Output of a DFT surrogate for known or invented materials (not simulated directly):

- LaMg9Al2 (I4_1/amd): ML-DFT (r2SCAN) V/N 23 Å3/atom